Surrogate-model predictions

compound  symmetry  case  method  result
HfO2  Pca21  I hopping via vacancies, polar orthorhombic, on O's site, paired with a vacancy of O, charge +3  estimated r2SCAN  kinetic barrier to long-range diffusion 2.2 eV
SiC  -  As_C-V_C pair with charge 0, 3C  surrogate r2SCAN  long-range migration barrier 4.81 eV